# ML estimates

Calculations on HoTe(100)/CuGaS2(110) with ML-r2SCAN+rVV10 (remark: this method failed a lab check) yield a work of separation of 0.96 J/m².